Learned estimates of DFT results for known or invented materials.

1. glassy La19.4Si13.8Al4.1O62.8: ML-r2SCAN meta-GGA (remark: a learned potential made the glass) static dielectric constant ε_0 15.1
2. interface between Ga(010) and CoSi(001) (FeSi structure): ML-r2SCAN+rVV10 (remark: this method failed a lab check) ideal work of separation 2.40 J m-2
3. hexagonal LaGaBi2 (No. 191): ML-r2SCAN meta-GGA bulk elastic modulus 55 GPa
4. TiSi2(010) [Cmcm] contact on CaZrO3(100): ML-r2SCAN+rVV10 with HSE06 band edges (remark: this method failed a lab check) n-type Schottky barrier height 1.17 eV
5. orthorhombic Li2Fe2Ru2O9 (No. 60): ML-r2SCANh high-frequency dielectric constant 7.62
6. interface of BaTiO3 with LaInO3 (substrate: SrTiO3(001)): an ML model of a dielectric-dependent hybrid+SOC (remark: this method failed a lab check) conduction band offset of LaInO3 with respect to BaTiO3 1.67 eV
7. monoclinic Ca2Fe4As10O33 (No. 12): ML-HSE06 hybrid DFT predicted VBM–CBM gap 3.70 eV
8. orthorhombic AgZn3ScSe5 (No. 20), temperature: 300: ML-r2SCAN+rVV10 isotopically pure average lattice thermal conductivity at 300 K (r2SCAN, BTE) 1.42 W/(m K)